Estimated by a model fitted to DFT

[estimated r2SCAN+rVV10] In(001)/VB(010) junction: separation work = 3.15 J m⁻²
[estimated r2SCAN+rVV10] Mo(110)/TlInSe2(110) junction (remark: this method failed a lab check: work of separation): separation work = 2.35 J m⁻²